According to ML-r2SCAN with HSE06 band edges, a strontium-on-tantalum antisite defect in monoclinic Sr₇Ta₂O₁₂ [P2/c] (remark: further charges may be stable) has an ε(0/-) − Ev of 1.3 eV.